Estimates from a network trained on simulations for real and hypothetical materials.

ML-r2SCAN run on gold in platinum at 800 K finished: segregation free energy at grain boundaries (ΔF_seg) = -0.15 eV
ML-r2SCAN run on lead in silver at 450 K finished: segregation free energy at grain boundaries (ΔF_seg) = -0.33 eV
ML-r2SCAN run on tin in molybdenum at 800 K finished: segregation free energy at grain boundaries (ΔF_seg) = -0.89 eV
ML-r2SCAN run on lithium in ruthenium at 600 K finished: segregation free energy at grain boundaries (ΔF_seg) = -0.51 eV
ML-r2SCAN run on magnesium in silver at 550 K finished: segregation free energy at grain boundaries (ΔF_seg) = -0.14 eV
ML-r2SCAN run on Ge in Ni at 650 K finished: segregation free energy at grain boundaries (ΔF_seg) = -0.37 eV
ML-r2SCAN run on niobium in aluminum at 650 K finished: segregation free energy at grain boundaries (ΔF_seg) = -0.37 eV
ML-r2SCAN run on oxygen in cobalt at 600 K finished: segregation free energy at grain boundaries (ΔF_seg) = -1.03 eV